Surrogate-model predictions

According to ML-predicted r²SCAN+rVV10, tetragonal WSi₂(101) deposited on tetragonal NbP(001) has a work of separation of 4.2 J/m².

According to ML-predicted r²SCAN+rVV10, P-3m1 SrMg2Bi2(0001) on R-3c Fe2O3(01-12) has a work of separation of 1.17 J/m².